Estimates from a network trained on simulations (not simulated directly):

ML-RPBE predicts that the (101) face of Ti₁₉CuN₂₀ (space group Imma) has a ΔE_OH* (RPBE) of -0.81 eV.